Estimated by a model fitted to DFT

At the surrogate r2SCAN+rVV10 level, a ZnAl2S4(110) (Fd-3m)/Sr2Nb2O7(010) (Cmc21) stack shows a work of separation of 0.72 J/m². At the surrogate r2SCAN+rVV10 level, a Li(110) (Im-3m)/Zr5Si3(10-10) (P63/mcm) stack shows a work of separation of 1.99 J/m². According to surrogate r2SCAN+rVV10, an InGaAs2(001) (P-4m2) [zincblende (100)]/Al2O3(100) (C2/m) stack has a work of separation of 0.48 J/m². According to surrogate r2SCAN+rVV10, Pm-3m Cu3Au(110) on Pbca HfO2(011) (remark: this method failed a lab check: work of separation) has a work of separation of 1.42 J/m². According to surrogate r2SCAN+rVV10, a MgH2(110) (P42/mnm)/NaO(10-10) (P-62m) stack has a work of separation of 1.47 J/m². According to surrogate r2SCAN+rVV10, a Cu2CdSnTe4(101) (I-42m)/SiC2N4(110) (Pn-3m) stack has a work of separation of 0.4 J/m². According to surrogate r2SCAN+rVV10, a Nb3B4(001) (Immm)/Mg2Si(111) (Fm-3m) stack (remark: this method failed a lab check: work of separation) has a work of separation of 2.37 J/m². At the surrogate r2SCAN+rVV10 level, a HfB12(111) (Fm-3m)/LaAlO3(0001) (R-3c) stack (remark: this method failed a lab check: work of separation) shows a work of separation of 1.51 J/m². According to surrogate r2SCAN+rVV10, Os(0001) on VSi-ended V3Si(001) (A15 structure) (remark: this method has passed no lab check, and failed one on pairs that react) has a work of separation of 5.91 J/m². At the surrogate r2SCAN+rVV10 level, C2/m Nb2Se(001) on P6/mmm SrPd5(11-21) shows a work of separation of 2.18 J/m². According to surrogate r2SCAN+rVV10, Ce(001) in contact with Sr-terminated SrZrO3(010) (remark: this method failed a lab check: a work of adhesion's change between two substrates) has a work of separation of 1.22 J/m². At the surrogate r2SCAN+rVV10 level, a Nb3Se4(10-10) (P63/m)/Al(111) (Fm-3m) stack shows a work of separation of 1.4 J/m². According to surrogate r2SCAN+rVV10, R-3m Y2C(0001) on P21/c MoO2(10-1) has a work of separation of 3.08 J/m². At the surrogate r2SCAN+rVV10 level, a WSi2(001) (I4/mmm)/Hf2N2S(0001) (P-3m1) stack (remark: this method failed a lab check: work of separation) shows a work of separation of 2.21 J/m². According to surrogate r2SCAN+rVV10, a Zr2Si(101) (I4/mcm)/BaMg2P2(10-11) (P-3m1) stack (remark: this method failed a lab check: work of separation) has a work of separation of 1.46 J/m². According to surrogate r2SCAN+rVV10, a SrSn(111) (Cmcm)/CuInS2(110) (I-42d) stack (remark: this method failed a lab check: work of separation) has a work of separation of 1.28 J/m². According to surrogate r2SCAN+rVV10, Pm-3m ScAl3(100) on I-43d Y2C3(100) has a work of separation of 2.19 J/m². At the surrogate r2SCAN+rVV10 level, a TaN(100) (Fm-3m)/SnTe(110) (Fm-3m) stack (remark: this method failed a lab check: work of separation) shows a work of separation of 1.12 J/m². According to surrogate r2SCAN+rVV10, a Ti3O(0001) (P-31c)/Au(111) (Fm-3m) stack has a work of separation of 4.67 J/m². According to surrogate r2SCAN+rVV10, Ti(0001) in contact with Li3PO4(010) (remark: this method failed a lab check: a work of adhesion's change between two substrates) has a work of separation of 0.97 J/m². According to surrogate r2SCAN+rVV10, a BaSrTi2O6(110) (I4mm) [perovskite (100)]/SrSnO3(010) (Pnma) stack has a work of separation of 2.98 J/m². According to surrogate r2SCAN+rVV10, a CuS2(110) (Pa-3)/BiFeO3(11-20) (R3c) stack (remark: this method failed a lab check: work of separation) has a work of separation of 1.14 J/m². At the surrogate r2SCAN+rVV10 level, an YZn(100) (Pm-3m)/TeO2(100) (P41212) stack (remark: this method failed a lab check: work of separation) shows a work of separation of 5.27 J/m². At the surrogate r2SCAN+rVV10 level, P213 RhSi(110) on P21/c Ca3WO6(10-1) (remark: this method failed a lab check: work of separation) shows a work of separation of 1.55 J/m². At the surrogate r2SCAN+rVV10 level, Pm-3m AuZn(111) on R-3 Pd20Te7(11-20) shows a work of separation of 2.46 J/m². According to surrogate r2SCAN+rVV10, a HfC(100) (Fm-3m)/NbRu(110) (P4/mmm) stack has a work of separation of 3.83 J/m². At the surrogate r2SCAN+rVV10 level, a Hf5Si3(0001) (P63/mcm)/GaP(111)A (F-43m) stack (remark: this method failed a lab check: work of separation) shows a work of separation of 3.14 J/m². At the surrogate r2SCAN+rVV10 level, a RbLuO2(10-14) (R-3m)/Th3N4(0001) (R-3m) stack shows a work of separation of 0.96 J/m². According to surrogate r2SCAN+rVV10, a Pt(110) (Fm-3m)/SrMoO4(001) (I41/a) stack (remark: this method failed a lab check: work of separation) has a work of separation of 1.01 J/m². According to surrogate r2SCAN+rVV10, a SrMg(110) (Pm-3m)/YbPd(111) (Pm-3m) stack has a work of separation of 2.06 J/m². According to surrogate r2SCAN+rVV10, a ThN(100) (Fm-3m)/Ga4GeO8(20-1) (C2/m) stack (remark: this method failed a lab check: work of separation) has a work of separation of 1.58 J/m². At the surrogate r2SCAN+rVV10 level, a FeAs2(001) (Pnnm)/CaPdF6(01-12) (R-3) stack shows a work of separation of 2.52 J/m².